These calculated values have been blurred a little, so none is exact

{"compound": "α-quartz GeO2", "space_group": "P3121", "system": "Al on Ge's site next to N on O's site", "method": "approximate HSE06", "remark": "Al_Ge–N_O(+2) has rearranged away from the named sites; the host may rearrange around Al_Ge–N_O(+2)", "ε(2+/1+) − E_v [eV]": 1.2}